formula; space group; case; theory; result
tetragonal antimony; I41/amd; dilute Te impurity; ML-r2SCAN meta-GGA; heat of solution from its element -0.10 eV
film of Sn(100) on WO3(010); -; -; ML-r2SCAN+rVV10 with HSE06 band edges; electron barrier 0.01 eV